Estimated by a model fitted to DFT

Nickel at an interstitial site complexed with a selenium atom occupying an oxygen lattice site (Niᵢ–Se_O) in theta-aluminum oxide was studied in surrogate DFT-HSE06, where its binding energy (positive if they attract) (between neutral defects) equals 0.47 eV. Within ML-estimated DFT-HSE06, a sulfur atom occupying an oxygen lattice site complexed with a gallium atom occupying a zirconium lattice site (S_O–Ga_Zr) in monoclinic zirconium dioxide is found to have a binding energy (positive if they attract) (Fermi level at mid-gap) of 1.25 eV.